Output of a DFT surrogate

According to ML-r²SCAN, rhombohedral MgZnScAlSe$_{5}$ [R3m, no. 160] has a m$_{e}$* along c of 0.67 mₑ.
According to ML-r²SCAN, BaB2O4 [Cccm] has a m$_{e}$* along c of 0.57 mₑ.
According to ML-r²SCAN, tetragonal Tb$_{2}$Y$_{4}$C$_{6}$O$_{21}$ [P4$_{2}$/ncm, no. 138] has a m$_{e}$* along c of 2.55 mₑ.
According to ML-r²SCAN, monoclinic Cd$_{2}$BN$_{2}$F [P2$_{1}$/c, no. 14] has a m$_{e}$* along c of 0.39 mₑ.
According to ML-r²SCAN, rhombohedral ordered Rb$_{0.25}$Na$_{0.75}$Mg$_{4}$P$_{3}$ [R-3m, no. 166] has a m$_{e}$* along c of 0.53 mₑ.
According to ML-r²SCAN, hexagonal Fr$_{2}$B$_{10}$H$_{10}$ [P6$_{4}$22, no. 181] has a m$_{e}$* along c of 0.82 mₑ.
According to ML-r2SCAN+rVV10, AgGa5S8 [P-42m] has a m$_{e}$* along c of 0.33 mₑ.
According to ML-r²SCAN, trigonal Cs$_{3}$LaRh$_{2}$O$_{6}$ [P3$_{1}$, no. 144] has a m$_{e}$* along c of 7.0 mₑ.